Estimates for ideal, clean interfaces

## ε-Cu15Si4(110) on top of cubic Rb2PtCl6(110)
ML-r2SCAN+rVV10 results
remark: this method failed a lab check: work of separation
work of separation: 0.82 J/m²

## I-42m Zr3GeO8(001) on P-3m1 Cs2PtC2(11-20)
ML-r2SCAN+rVV10 results
work of separation: 0.79 J/m²

## face-centered cubic Au(111) on top of cubic Laves phase MgCu2(100)
ML-r2SCAN+rVV10 results
work of separation: 2.77 J/m²

## Im-3m K(111) on Pm-3m HoRh(111)
ML-r2SCAN+rVV10 results
work of separation: 1.07 J/m²

## P63/mmc PtSb(10-11) on P63/mmc TiSe(10-10)
ML-r2SCAN+rVV10 results
work of separation: 1.45 J/m²

## α-GaGeTe(0001) on top of monoclinic Y2Si2O7(010)
ML-r2SCAN+rVV10 results
work of separation: 0.43 J/m²

## P4/nmm CuMnAs(001) on Pnma GdScO3(100)
ML-r2SCAN+rVV10 results
remark: this method failed a lab check: work of separation
work of separation: 1.49 J/m²

## hexagonal WC(10-11) on top of tetragonal MoO2(100)
ML-r2SCAN+rVV10 results
work of separation: 3.04 J/m²

## B32 LiGa(111) on top of antifluorite Rh2P(111)
ML-r2SCAN+rVV10 results
work of separation: 1.99 J/m²

## I4/mmm ZrAl3(001) on I41md NbAs(001)
ML-r2SCAN+rVV10 results
work of separation: 3.93 J/m²

## I4/m Ta4N5(001) on Pm-3n W(100)
ML-r2SCAN+rVV10 results
work of separation: 4.78 J/m²

## Pm-3m FeCo(110) on I4/mcm Co2B(110)
ML-r2SCAN+rVV10 results
work of separation: 4.47 J/m²

## Ta(110)/ZnO(11−20) (wurtzite structure)
ML-r2SCAN+rVV10 results
remark: this method failed a lab check: a work of adhesion's change between two substrates
work of separation: 2.96 J/m²

## P4/mbm V3B2(201) on Fm-3m Co2MnGa(110)
ML-r2SCAN+rVV10 results
work of separation: 5.19 J/m²

## orthorhombic IrSi(010) on top of CsCl-type ErMg(111)
ML-r2SCAN+rVV10 results
work of separation: 3.53 J/m²

## F-43m CdTe(100) on Amm2 BaTiO3(100)
ML-r2SCAN+rVV10 results
work of separation: 0.59 J/m²